Rb2MgTlSb2 (Ibam) | ML-r²SCAN+rVV10 | intraband plasma frequency 1.9 eV
BaAu2SnBi (I-4m2) | ML-r²SCAN+rVV10 | E_f -0.6 eV atom⁻¹
ScAlB4 (P6/mmm) | ML-DFT (r2SCAN) | intraband plasma frequency 5.5 eV
Sr2RuSbO6 (C2/m) | ML-DFT (r2SCAN) | G 62 GPa
La3AlO6 (R-3) | ML-DFT (r2SCAN) | κL (avg., isotopically pure, 300 K, r2SCAN-BTE) 4 W/(m·K)
BaSrMgAsP (Cmc21) | ML-DFT (r2SCAN) | κL (avg., isotopically pure, 300 K, r2SCAN-BTE) 2.5 W/(m·K)
V (Im-3m), Mn as a dilute alloying solute | ML-DFT (r2SCAN) | solution enthalpy referenced to the pure solute element -0.3 eV
Hg(NO3)(OH) (P21/c) | ML-r²SCAN+rVV10 | hole mass 5 m0